crystal & symmetry & system & functional & remark & result \\
\hline
amorphous Ge29Si8Ga63 & - & - & ML-r²SCAN+D3 & a learned potential made the glass & formation energy -0.37 eV/atom \\
TmAgSe$_{2}$ & P2$_{1}$2$_{1}$2$_{1}$ & Br$_\text{Se}$ center & ML-HSE06 & further charges may be stable; 4f levels left out & transition level above valence band (0/-1) 2.15 eV \\
Zn & P63/mmc & dilute Sb solute & ML-r2SCAN & - & heat of solution from its element 0.98 eV \\
ThMgSbN & P4/nmm & - & ML-r2SCAN & - & hole mass 0.37 m_e \\
LaY15O24 & C2 & at 300 K & ML-r2SCAN & - & isotopically pure lattice thermal conductivity 9.6 W/(m K) \\
CuPd2Te4 & C2/m & - & ML-r2SCAN & - & plasma frequency 4.61 eV \\
non-crystalline Te$_{60}$S$_{18}$As$_{15}$Ge$_{7}$ & - & - & ML-r²SCAN+rVV10 & a learned potential made the glass & formation energy 0.04 eV/atom \\
MoSiO$_{5}$ & P4/n & (001)-oriented surface & ML-r²SCAN+U+rVV10 & - & ionization energy 8.68 eV \\
Mg7Nb2Si2B14 & P42/mmc & - & ML-r²SCAN, quasi-harmonic to first order & - & mean linear thermal expansion at 300 K by r2SCAN 8.7 10⁻⁶/K \\
CsLi3Y5Al3S14 & Cmcm & - & ML-r2SCAN & - & shear modulus 23.3 GPa \\
Pd$_{3}$Zn$_{3}$Si & R$\bar{3}$m & - & ML-r2SCAN & - & plasma frequency 5.79 eV \\
Sc$_{2}$SiBSe & P$\bar{6}$m2 & (11$\bar{2}$2)-oriented surface & ML-r2SCAN & - & work function 3.68 eV \\
LaMn$_{3}$B$_{2}$F$_{16}$ & P$\bar{1}$ & - & ML-r²SCAN+U & without LO-TO splitting & highest zone-center phonon frequency 1106 cm-1 \\
ScV2Ga4CoNi2Sn & R-3m & (10-14) surface & ML-r2SCAN & - & work function 4.14 eV \\
BaSnO3/Ba0.5Pb0.5HfO3 on KTaO3(001) & - & - & an ML model of a dielectric-dependent hybrid + spin-orbit coupling & this method failed a lab check & hole barrier from the first layer into the second -1.15 eV \\
Ag$_{2}$GeSiSe$_{4}$ & Pmn2$_{1}$ & - & ML-r2SCAN & - & hole mass 0.71 m_e \\